Hg2CdZnTe4 (R3m, rhombohedral); ML-HSE06; estimated band gap Eg 0.69 eV
non-crystalline Zr0.79N0.21; ML-r2SCAN (remark: a learned potential made the glass); volumetric mass density 6.44 g cm⁻³
non-crystalline Mg0.43La0.3Ta0.27O1.555; ML-r2SCAN (remark: a learned potential made the glass); estimated bandgap with tail states 4.01 eV
a-Zr0.6Sn0.4O2 on 1L-WSe2; ML-r2SCAN with hybrid band edges (remark: a learned potential made the glass; this method failed a lab check); electron tunneling barrier -0.16 eV
Sm2(CN2)3 (R-3c, rhombohedral); ML-r2SCAN+rVV10; hole effective mass mp* 2.94 m₀
Sr3InAs3 (Cmce); ML-HSE06 (remark: without LO-TO splitting); highest phonon wavenumber at q = 0 (without LO–TO splitting) 222 cm⁻¹
antimony(III) oxyfluoride (SbOF) (Pmn21, orthorhombic); ML-r2SCAN; heat of formation -1.83 eV/atom
amorphous W70Al24Ti6 oxide; ML-r2SCAN+rVV10 (remark: a learned potential made the glass); volumetric mass density 4.94 g cm⁻³
non-crystalline Si0.13Se0.56S0.31; an ML model of a learned potential; volumetric mass density 3.04 g cm⁻³
La6Y4CrSe9S7 (P4/nbm, tetragonal); ML-r2SCAN (remark: without LO-TO splitting); highest phonon wavenumber at q = 0 (without LO–TO splitting) 322 cm⁻¹
SrZrO3/PbSnO3 heterojunction, strained to PbHfO3 (001); an ML model of a dielectric-dependent hybrid + spin-orbit coupling (remark: this method failed a lab check); valence band lineup (SrZrO3 measured from PbSnO3) -1.01 eV
amorphous Sb59Ta41 oxynitride with 19% N; ML-r2SCAN (remark: a learned potential made the glass); per-atom formation energy -1.94 eV/atom
SbSiTe3 (R-3, rhombohedral); ML-r2SCAN and r2SCAN+rVV10; low-frequency dielectric constant 34.3
CsNa2AuPb2Sn2(110) slab (Pmmn, orthorhombic); ML-r2SCAN+rVV10; ionization potential 2.65 eV
InF3(01-12) on ZnO(10-10); ML-r2SCAN+rVV10 (remark: this method failed a lab check); work of separation (WoS) 1.25 J m-2
Sb2Se2S (C2/m, monoclinic), Se-on-Sb antisite defect (Se_Sb); ML-HSE06 (remark: further charges may be stable); (+1/0) CTL above the VBM 0.48 eV
ZnGaON (Pca21, orthorhombic), W-for-N substitution (W_N); ML-r2SCAN with HSE06 band edges (remark: further charges may be stable); (0/-1) CTL above the VBM 2.67 eV
Ti3Ga on InAlP2(110); ML-r2SCAN; energy per unit interface area -0.18 J m-2
phosphorus (P) (Cmce, orthorhombic), substitutional O (O_P); ML-HSE06 (remark: further charges may be stable); (0/-1) CTL above the VBM 0.07 eV
ScMgRuPd (P4mm, tetragonal); ML-r2SCAN; plasma energy ħω_p 4.97 eV
MnBi2(PO4)2(OH)2·8H2O (P-1, triclinic); ML-r2SCAN+U; shear modulus G 18.6 GPa
LaMnNiSi2 (I-4m2, tetragonal); ML-r2SCAN; estimated band gap Eg 0.00 eV
P-3m1 SnSe2(0001) on Pmc21 ScAlN2(010) [wurtzite (10-10)]; ML-r2SCAN+rVV10 (remark: this method failed a lab check); work of separation (WoS) 0.91 J m-2
non-crystalline Al0.53Ga0.38Ti0.09O1.545; ML-HSE06 (remark: a learned potential made the glass); estimated bandgap with tail states 4.58 eV